Estimates, from a fitted model

Columns: ML-estimated work function [electronvolts]; ML-estimated compression modulus [GPa]
CaCoO2 | 3.42, 109
Sm2CdSi2 | 3.65, 82
Cu3S3Sc | 4.59, 84
Mn0.03Fe0.97 | 4.69, 156
La0.17Fe6Te0.83 | 3.96, 112
Si0.2P0.8 | 5.03, 43.6
BaO6 | 4.87, 24.4
CaY | 2.95, 27.9
CRh3 | 4.98, 266
Dy3Ga2 | 3.32, 62